Surrogate-model predictions

We ran ML-HSE on Va(O)–Fe(Hf) in monoclinic HfO₂ (P2₁/c) and found that its pairing energy (energy cost of separating the pair) for Fe(Hf)′′ + Va(O)× → (Fe(Hf)–Va(O))′′ is 0.61 eV.